cubic SrMg(100)/cubic CdS(100) Schottky contact by ML-r2SCAN+rVV10 with HSE06 band edges (remark: this method failed a lab check) → n-type SBH 0.00 eV
amorphous Sb33Se51As16 by an ML model of a learned potential → density (d) 5.03 g/cm3